# A fitted model's guesses

According to ML-r2SCAN meta-GGA, GdScAl2Te3Se3 in P1 has an energy of formation of -1.26 eV/atom.
According to ML-r2SCAN meta-GGA, Pt₃Ni deposited on ZrO₂ (remark: a learned potential made the glass; this method failed a lab check) has an effective work function of 4.99 eV.